Calculated results with some random noise added

Crystal  Space group  Case  Method  Remark  Result
InGaZnO4  P2/m  Mn migration by the interstitial mechanism, ordered crystalline, charge +3, unpaired electrons: 4  approximate DFT-r2SCAN  In r2SCAN a form with the displaced host atom further from the guest, or the host further rearranged, lies up to 0.1 eV below the lowest compact form  migration barrier (along [0 1 0]) 0.97 eV
AlN (aluminum nitride)  -  Br interstitial migration, 1+ charge state  approximate DFT-r2SCAN  In r2SCAN another form that isn't compact lies up to 0.2 eV below the one that the barrier counts from  migration barrier (in all three dimensions) 1.37 eV
garnet YAG  Ia-3d  Ta interstitial migration, 5+ charge state  approximate DFT-r2SCAN  In r2SCAN a form with the displaced host atom further from the guest, or the host further rearranged, lies up to 0.5 eV below the lowest compact form  migration barrier (in all three dimensions) 2.01 eV
monoclinic zirconia  P2₁/c  Ni interstitial migration, neutral charge state  approximate DFT-r2SCAN  -  migration barrier (within the (1 0 0) plane) 1.79 eV
AlAs (aluminum arsenide)  -  Au interstitial migration, 1+ charge state  approximate DFT-HSE06  -  migration barrier (in all three dimensions) 0.1 eV
Al2O3  C2/m  Zn migration by the interstitial mechanism, θ-phase, charge 0  approximate DFT-HSE06  -  migration barrier (along [0 1 0]) 0.31 eV
ZnSe (zinc selenide)  -  W interstitial migration, 3+ charge state, unpaired electrons: 3  approximate DFT-r2SCAN  -  migration barrier (in all three dimensions) 0.91 eV
rhombohedral yttrium oxyfluoride  R-3m  C interstitial migration, 2- charge state  approximate DFT-HSE06  At the highest saddle the closed shell isn't the lowest electronic state  migration barrier (within the (0 0 1) plane) 2.49 eV
bixbyite scandium oxide  Ia-3  As interstitial migration, 5+ charge state  approximate DFT-HSE06  r2SCAN's barrier changed by -0.57 eV from the smaller supercell to the larger, so it may not be converged in the cell's size  migration barrier (in all three dimensions) 1.22 eV
Ni (nickel)  -  B interstitial migration  approximate DFT-r2SCAN  -  migration barrier (in all three dimensions) 1.18 eV
ZnO  P63mc  Ti migration by the vacancy mechanism, wurtzite, on Zn's site, paired with a vacancy of Zn, charge 0  approximate DFT-r2SCAN  -  migration barrier (within the (0 0 1) plane) 1.32 eV
orthorhombic nickel monosilicide  Pnma  Nb–vacancy pair moving on the Ni sublattice  approximate DFT-r2SCAN  -  migration barrier (along [0 1 0]) 1.91 eV
TiO2  P42/mnm  W migration by the vacancy mechanism, rutile, on Ti's site, paired with a vacancy of Ti, charge -2  approximate DFT-HSE06  -  migration barrier (along [0 0 1]) 2.84 eV
GeO2  P42/mnm  Ta migration by the interstitial mechanism, rutile, charge +3  approximate DFT-HSE06  -  migration barrier (along [0 0 1]) 2.65 eV
zincblende boron arsenide  F-43m  Cr interstitial migration, 1+ charge state, unpaired electrons: 5  approximate DFT-HSE06  -  migration barrier (in all three dimensions) 1.21 eV
fluorite-type cobalt disilicide  Fm-3m  He interstitial migration  approximate DFT-r2SCAN  -  migration barrier (in all three dimensions) 3.11 eV
Si (silicon)  -  Cr interstitial migration, 1+ charge state, unpaired electrons: 5  approximate DFT-r2SCAN  -  migration barrier (in all three dimensions) 1.07 eV
monoclinic hafnium oxide  P2₁/c  Cu interstitial migration, 1+ charge state  approximate DFT-r2SCAN  -  migration barrier (within the (1 0 0) plane) 1.88 eV
zincblende boron nitride  F-43m  Sn interstitial migration, 2+ charge state  approximate DFT-r2SCAN  -  migration barrier (in all three dimensions) 6.73 eV
ZnTe  F-43m  Cu migration by the vacancy mechanism, zinc-blende, on Zn's site, paired with a vacancy of Zn, charge -2, unpaired electrons: 1  approximate DFT-r2SCAN  At the lowest form or the saddle a carrier is only weakly bound, and spreads over much of the supercell  migration barrier (in all three dimensions) 1.26 eV
Si2N2O  Cmc21  Pd migration by the interstitial mechanism, orthorhombic, charge +1, unpaired electrons: 1  approximate DFT-r2SCAN  -  migration barrier (along [0 0 1]) 0.87 eV
In2O3  Ia-3  Ga migration by the vacancy mechanism, bixbyite, on In's site, paired with a vacancy of In, charge -3  approximate DFT-r2SCAN  -  migration barrier (in all three dimensions) 1.09 eV
rhombohedral lanthanum aluminate  R-3c  Na interstitial migration, 1+ charge state  approximate DFT-r2SCAN  -  migration barrier (in all three dimensions) 1.35 eV
fluorite-type nickel disilicide  Fm-3m  B interstitial migration  approximate DFT-r2SCAN  -  migration barrier (at least along [1 0 0]) 0.12 eV